Machine-learning estimates, not calculations

Pm-3m NdCd(110) on I-43d Cu15Si4(110) | surrogate r²SCAN+rVV10 | W_sep 2.56 J/m^2
cubic ZnFe2O4(100)/cubic Mg3NF3(100) stack | surrogate r²SCAN+rVV10 | W_sep 1.64 J/m^2
CuPd(110) on Al2O3(0001) (corundum structure) | surrogate r²SCAN+rVV10 (remark: this method failed a lab check: a work of adhesion's change between two substrates) | W_sep 1.39 J/m^2
face-centered cubic Ag(100)/monoclinic Ni3Sn4(100) stack | surrogate r²SCAN+rVV10 | W_sep 2.05 J/m^2
Pt(001) on a B-type pentoxide-structured Ta2O5(110) substrate | surrogate r²SCAN+rVV10 (remark: this method failed a lab check: a work of adhesion's change between two substrates) | W_sep 1.2 J/m^2
trigonal TiTe2(0001)/tetragonal TiGa3(101) stack | surrogate r²SCAN+rVV10 | W_sep 0.91 J/m^2
cubic LaRu2(111)/hexagonal Nb5N6(0001) stack | surrogate r²SCAN+rVV10 | W_sep 4.09 J/m^2
Pm-3m FeRh(110) on P3121 IrGe4(10-11) | surrogate r²SCAN+rVV10 | W_sep 2.81 J/m^2
body-centered cubic Mo(111)/cubic ScPd3(111) stack | surrogate r²SCAN+rVV10 | W_sep 3.5 J/m^2
Im-3m Nb(110) on P4mm BaTiO3(110) | surrogate r²SCAN+rVV10 (remark: this method failed a lab check: work of separation) | W_sep 2.07 J/m^2
hexagonal AlB2(10-11)/cubic TaN(100) stack | surrogate r²SCAN+rVV10 | W_sep 2.33 J/m^2
cubic VN(100)/cubic CoCr2O4(100) stack | surrogate r²SCAN+rVV10 (remark: this method failed a lab check: work of separation) | W_sep 2.58 J/m^2
Ga(010) on a Si-terminated A15-structured Mo3Si(110) substrate | surrogate r²SCAN+rVV10 (remark: this method has passed no lab check, and failed one on pairs that react) | W_sep 2.02 J/m^2
orthorhombic SrH2(100)/cubic CaF2(110) stack | surrogate r²SCAN+rVV10 | W_sep 0.82 J/m^2
bcc Cs(111)/tetragonal TaO2(100) stack | surrogate r²SCAN+rVV10 | W_sep 0.95 J/m^2
tetragonal Hf2Ge(211)/cubic SrMg(100) stack | surrogate r²SCAN+rVV10 | W_sep 2.1 J/m^2
Cmcm BaPd(010) on P42/m PdS(110) | surrogate r²SCAN+rVV10 (remark: this method failed a lab check: work of separation) | W_sep 1.97 J/m^2
Fd-3m Ge(111) on I4/mcm TlInSe2(100) | surrogate r²SCAN+rVV10 | W_sep 0.95 J/m^2
P63/mmc Ti3SiC2(0001) on P-3m1 CaMg2Sb2(0001) | surrogate r²SCAN+rVV10 (remark: this method failed a lab check: work of separation) | W_sep 2.21 J/m^2
P63/m Ti3Se4(10-10) on Fm-3m Co2FeAl(111) | surrogate r²SCAN+rVV10 | W_sep 2.54 J/m^2
tetragonal Zr5Te4(100)/rutile-type RuO2(100) stack | surrogate r²SCAN+rVV10 | W_sep 3.15 J/m^2
Ta(110) on a SiO2(0001) (quartz type) substrate | surrogate r²SCAN+rVV10 (remark: this method failed a lab check: a work of adhesion's change between two substrates) | W_sep 0.24 J/m^2
P6/mmm CoSn(10-10) on Pnna BiNbO4(110) | surrogate r²SCAN+rVV10 (remark: this method failed a lab check: work of separation) | W_sep 1.42 J/m^2
trigonal TiTe2(0001)/monoclinic Cu6Sn5(100) stack | surrogate r²SCAN+rVV10 | W_sep 0.6 J/m^2